Surrogate-model predictions

ML-predicted r2SCAN+rVV10 gives orthorhombic Zr₃AlN(001) deposited on hexagonal InGaO₃(0001) (remark: this method failed a lab check: work of separation) a work of separation of 3.7 J/m^2. ML-predicted r2SCAN+rVV10 predicts that hexagonal LaZn₅(101̄0) deposited on C15 PrPt₂(100) has a work of separation of 3.1 J/m^2. ML-predicted r2SCAN+rVV10 gives the Ga(010)/C40-structured TaSi₂(112̄1) interface (remark: this method has passed no lab check, and failed one on pairs that react) a work of separation of 2.2 J/m^2. ML-predicted r2SCAN+rVV10 predicts that rutile-type IrO₂(110) deposited on tetragonal InGaSb₂(100) [zincblende (110)] (remark: this method failed a lab check: work of separation) has a work of separation of 1.9 J/m^2. ML-predicted r2SCAN+rVV10 predicts that tetragonal Mo₃B₂(100) deposited on tetragonal TiAlN₂(001) [rock salt (100)] has a work of separation of 3.1 J/m^2. ML-predicted r2SCAN+rVV10 gives tetragonal TaAs(103) deposited on AlB2-type YbSi₂(101̄1) a work of separation of 1.5 J/m^2. ML-predicted r2SCAN+rVV10 gives body-centered cubic Na(110) deposited on trigonal BaMg₂Bi₂(0001) (remark: this method failed a lab check: work of separation) a work of separation of 0.5 J/m^2. ML-predicted r2SCAN+rVV10 predicts that I-42d MgSiAs2(101) on Fm-3m GeTe(100) has a work of separation of 0.8 J/m^2. ML-predicted r2SCAN+rVV10 gives tetragonal ZnP₂(001) deposited on orthorhombic BiVO₄(010) a work of separation of 0.9 J/m^2. ML-predicted r2SCAN+rVV10 predicts that Fm-3m NiSi2(110) on P-3m1 MgBr2(0001) (remark: this method failed a lab check: work of separation) has a work of separation of 0.2 J/m^2. ML-predicted r2SCAN+rVV10 predicts that tetragonal LuVO₄(110) deposited on cubic BaSe(100) has a work of separation of 0.4 J/m^2. ML-predicted r2SCAN+rVV10 gives P4/nmm PaAs2(001) on Fm-3m VN(100) a work of separation of 1.2 J/m^2. ML-predicted r2SCAN+rVV10 gives face-centered cubic Pt(100) deposited on A15 W(100) a work of separation of 6.1 J/m^2. ML-predicted r2SCAN+rVV10 predicts that A15 Nb₃Te(111) deposited on rhombohedral Tl₂O(0001) (remark: this method failed a lab check: work of separation) has a work of separation of 1.3 J/m^2. ML-predicted r2SCAN+rVV10 gives Fm-3m Cu(111) on Pnma GeS(100) (remark: this method failed a lab check: work of separation) a work of separation of 1.2 J/m^2. ML-predicted r2SCAN+rVV10 gives CsCl-type TbMg(110) deposited on cubic RuSi(110) (remark: this method failed a lab check: work of separation) a work of separation of 3.2 J/m^2.